These calculated values have been blurred a little, so none is exact.

The approximate HSE06 data give the segregation energy (from the interior of GaSb) for interfacial Sb-site N in the InAs/GaSb(001) heterostructure (1.33×10¹⁴ per cm²) as about -0.23 eV.
The approximate r2SCAN result for the upper bound on the migration barrier (in all three dimensions) of C migration by the vacancy mechanism in Si3N4 (P63/m, β-phase, on N's site, paired with a vacancy of N, charge 0) (remark: In r2SCAN a form with the empty site further from the guest, or the host further rearranged, lies up to 0.4 eV below the lowest compact form; The program warned of excitonic_instability at the lowest form or on the highest hop, so an electronic state may not be the lowest; At the highest saddle the closed shell isn't the lowest electronic state) is 5.3 eV.
The approximate r2SCAN functional places the unrelaxed work of separation for MoNb in contact with a-HfO<sub>2</sub> (remark: a learned potential made the glass) at about 3.0 J/m².
The upper bound on the migration barrier (in all three dimensions) obtained with approximate r2SCAN for migration of the iron interstitial in θ-Al<sub>2</sub>O<sub>3</sub> (C2/m, charge state +1, unpaired electrons: 3) is 2.32 eV.
